Estimates, from a fitted model

% W$_{3}$Ni$_{2}$N: ML-estimated compression modulus = 345 gigapascals
% Er$_{0.7}$Gd$_{0.3}$N (Fm-3m, cubic): ML-estimated compression modulus = 272 gigapascals
% Ca$_{0.86}$Nb$_{0.14}$: ML-estimated compression modulus = 18.9 gigapascals
% SbBr5: ML-estimated compression modulus = 6.1 gigapascals
% Pr2Ge2O7: ML-estimated compression modulus = 133 gigapascals
% Cu$_{2.9492}$Al$_{0.9088}$Be$_{0.0426}$Pt$_{0.0994}$: ML-estimated compression modulus = 142 gigapascals
% Ca$_{0.82}$Sr$_{0.987}$Fe$_{0.01}$Mn$_{0.002}$Si$_{2.181}$O$_{6}$: ML-estimated compression modulus = 114 gigapascals